{"compound": "Eu2GeRuO8", "space_group": "P1", "method": "ML-r2SCAN+rVV10", "remark": "without LO-TO splitting", "highest-frequency Γ mode without LO–TO splitting [1/cm]": 824}
{"compound": "NiBe", "space_group": "P-6m2, #187", "system": "(30-31) slab", "method": "ML-r2SCAN", "surface energy per unit area [J/m^2]": 2.49}
{"compound": "Ta5InB3C3", "space_group": "R3m", "method": "ML-r2SCAN", "formation energy from the elements [eV/atom]": -0.62}
{"compound": "In0.6875Ga0.3125As0.75P0.25/AlSb heterostructure, strained to In0.0625Ga0.9375Sb (001)", "method": "ML-HSE06 + spin-orbit coupling", "remark": "this method failed a lab check", "valence-band offset (In0.6875Ga0.3125As0.75P0.25 minus AlSb) [eV]": -0.08}
{"compound": "tetragonal Ta2Se(001)/orthorhombic Ca2SnO4(010)", "method": "ML-r2SCAN+rVV10", "remark": "this method failed a lab check", "W_sep [J/m^2]": 0.57}
{"compound": "Mn2Ni3ZnGe4", "space_group": "P-4m2", "method": "ML-r2SCAN", "bulk modulus [GPa]": 120}
{"compound": "Cs2HgTiS4", "space_group": "Fddd", "method": "ML-HSE06", "estimated energy band gap [eV]": 3.15}
{"compound": "BaMg6Zn6", "space_group": "Immm, #71", "method": "ML-PBEsol", "G [GPa]": 31.7}
{"compound": "TiN(001) on SiC(11−20) (4H structure)", "method": "ML-r2SCAN+rVV10", "remark": "this method failed a lab check", "W_sep [J/m^2]": 1.90}
{"compound": "Al0.125Ga0.875As0.1875Sb0.8125/MgSe heterostructure, strained to GaSb (001)", "method": "ML-HSE06 + spin-orbit coupling", "remark": "this method failed a lab check", "conduction-band offset (MgSe minus Al0.125Ga0.875As0.1875Sb0.8125) [eV]": 0.39}
{"compound": "Pb28F40O2", "space_group": "C2/m, #12", "method": "ML-HSE06", "estimated energy band gap [eV]": 3.86}
{"compound": "YLa2PC", "space_group": "Cmcm, #63", "method": "ML-r2SCAN", "estimated energy band gap [eV]": 0.00}
{"compound": "HfPt", "space_group": "Cmcm, #63", "system": "Pt/Hf site exchange, charge: 0", "method": "ML-r2SCAN", "close anti-site pair energy [eV]": 4.49}
{"compound": "CsZnF3", "space_group": "P6_3/mmc, #194", "method": "ML-r2SCAN and HSE06", "static k value": 7.7}
{"compound": "amorphous Ti51Hf33Al16 oxide", "method": "ML-r2SCAN+rVV10", "remark": "a learned potential made the glass", "mass density [g/cm3]": 5.86}
{"compound": "Li2Y3HgF13", "space_group": "Imm2, #44", "method": "ML-r2SCAN", "electron effective mass m* [m0]": 1.02}